Estimated by a model fitted to DFT

We ran ML-r²SCAN+rVV10 on Ti2AlN(0001)/K(111) and found that its separation work is 1.06 J m-2.
When YB2(10-11)/Ti3B4(001) is calculated with ML-r²SCAN+rVV10, the separation work is 3.07 J m-2.